Machine-learning estimates, not calculations

ferroelectric orthorhombic hafnium(IV) oxide, hydrogen–beryllium defect pair (H_i–Be_i) by ML-DFT-HSE06 (remark: shallow levels aren't counted) → (3+/+) charge transition level below the CBM 2.59 eV
magnesium monoxide (MgO), lithium–tin defect pair (Li_i–Sn_Mg) by ML-DFT-HSE06 → association energy for Fermi energy at the valence band edge (positive means attraction) -0.85 eV
zinc-blende ZnS, vacancy-assisted diffusion of substitutional arsenic on sulfur sites, q = -1 by surrogate DFT-r2SCAN → migration barrier 2.68 eV
cubic carbon (C) (Fd-3m), sulfur–gold defect pair (S_C–Au_C) by ML-DFT-HSE06 → association energy for Au_C′′ + S_C^× ⇌ (Au_C-S_C)′′ (positive means attraction) 4.41 eV
low quartz (silicon(IV) oxide), selenium–phosphorus defect pair (Se_O–P_O) by ML-predicted DFT-HSE06 (remark: shallow levels aren't counted) → (2+/+) charge transition level above the VBM 1.46 eV
zinc-blende SiGe (F-43m), I on Ge's site next to interstitial O, an ordered alloy by surrogate DFT-HSE06 (remark: shallow levels aren't counted) → donor ionization energy (+/0) 0.08 eV
4H-SiC (P63mc), P on Si's site next to Se on C's site by estimated DFT-HSE06 → association energy for P_Si^• + Se_C^•• ⇌ (P_Si-Se_C)^••• (positive means attraction) -1.29 eV
germanium (Ge), chlorine–aluminum defect pair (Cl_Ge–Al_Ge) by ML-DFT-HSE06 (remark: shallow levels aren't counted) → donor ionization energy (+/0) 0.33 eV
cubic boron nitride (BN) (F-43m), phosphorus–oxygen defect pair (P_N–O_N) by surrogate DFT-HSE06 → association energy for O_N′ + P_N^× ⇌ (O_N-P_N)′ (positive means attraction) 0.74 eV
rutile SnO2 (P42/mnm), Cl on O's site next to Zn on Sn's site by ML-DFT-HSE06 → association energy for Cl_O^• + Zn_Sn^× ⇌ (Cl_O-Zn_Sn)^• (positive means attraction) 1.49 eV
wurtzite GaN (P63mc), As on N's site next to interstitial Ni by estimated DFT-HSE06 → association energy for Fermi energy at the valence band edge (positive means attraction) -0.02 eV
diamond cubic Si (Fd-3m), interstitial Ni next to interstitial O by estimated DFT-HSE06 → association energy for Fermi energy at the valence band edge (positive means attraction) 0.36 eV